In place of calculations or measurements, all entries below give a machine-learned model's estimate of what the named method would yield. Some random noise has been added.

For the V(110)/LiTaO3(10-10) (lithium niobate structure) boundary decorated with 6.4e14 atoms/cm² of N (remark: not checked against measurements), we find the estimated r2SCAN relaxed separation energy per unit area to be 1.3 J/m2.
Estimated complex binding energy (sum of the two neutral formation energies minus that of the neutral pair) for the Nb_Si substitutional defect next to Y occupying one Ge site in SiGe, ordered as zinc blende (the real alloy is random) (estimated HSE06): about 3.5 eV.
With the estimated HSE06 functional, the pair stabilization energy (energy saved by combining two neutral defects into a neutral complex) for a single Sb atom replacing Ga and Sc on the Ga sublattice in adjacent positions in the β-Ga2O3 lattice works out to about 0.9 eV.
The estimated HSE06 prediction for the defect binding energy (pair and separate parts all uncharged, positive means bound) of the nearest-neighbour configuration of a single Co interstitial and the Au interstitial in bixbyite Sc2O3 is 3.7 eV.
This section concerns the nearest-neighbour pair of one Bi atom in place of a host O atom and interstitial Pd in TiO2 (P42/mnm), whose pair binding strength (energy by which the neutral pair lies below its separate neutral constituents) in estimated HSE06 is 2.25 eV.
What does estimated HSE06 give for the pair binding energy (energy of the isolated neutral defects minus that of the neutral pair) of the Cr_i defect directly beside one Zr atom in place of a host Zn atom in zinc-blende ZnS? 1.7 eV.
The relaxed work of adhesion that estimated r2SCAN+rVV10 assigns to TiN(001) bonded to ZrO2(-111) (baddeleyite structure) with an amount of O equivalent to 0.15 ML in between (remark: this method failed a lab check: a work of adhesion's change between two substrates) is 1.9 J/m2.
Q: What is the estimated HSE06 binding energy (drop in energy from two distant neutral defects to one neutral pair) for Sc2O3 containing the Fe interstitial and interstitial W as nearest neighbours? A: 0.1 eV.
Estimated HSE06 | Co on the Ga sublattice next to the Ag_i defect in wurtzite GaN | pair binding energy (neutral charge states, negative if unbound) | 1.97 eV
